# Predictions of a model fitted to DFT

amorphous Ge0.22Sb0.37Se0.41
functional: ML-r2SCAN+rVV10
remark: a learned potential made the glass
average number of nearest neighbors per atom: 2.9

amorphous Al75Ta25
functional: ML-r²SCAN
remark: a learned potential made the glass
average number of nearest neighbors per atom: 11.4

amorphous B62Si38 at 2.061 g/cm³
functional: ML-r2SCAN+rVV10
remark: a learned potential made the glass; the potential biases the coordination
average number of nearest neighbors per atom: 5.0

Nb0.51Zr0.49 glass
functional: ML-r²SCAN
remark: a learned potential made the glass
average number of nearest neighbors per atom: 12.5